Surrogate-model predictions

formula	functional	remark	W_sep [J m⁻²]
La(111) deposited on BeAl₂O₄(100) (olivine type)	surrogate r2SCAN+rVV10	this method failed a lab check: a work of adhesion's change between two substrates	2.5
tetragonal Nb₅Te₄(110) deposited on orthorhombic YAlO₃(001)	surrogate r2SCAN+rVV10	this method failed a lab check: work of separation	0.7
orthorhombic Ti₆Ge₅(011) deposited on rhombohedral Fe₂O₃(101̄1)	surrogate r2SCAN+rVV10	this method failed a lab check: work of separation	3.1
hexagonal ScB₂(0001) deposited on hexagonal La(0001)	surrogate r2SCAN+rVV10	-	4.2
P42/mnm RuO2(110) on P4/mbm KAlF4(001)	surrogate r2SCAN+rVV10	this method failed a lab check: work of separation	0.2
monoclinic Hf₂Te(001) deposited on hexagonal La(0001)	surrogate r2SCAN+rVV10	-	1.6
P-62m Pt2Ge(10-10) on Pnnm Pd2B(101)	surrogate r2SCAN+rVV10	-	3.2
P63/mmc Mg(10-10) on Im-3m Li(110)	surrogate r2SCAN+rVV10	-	1.2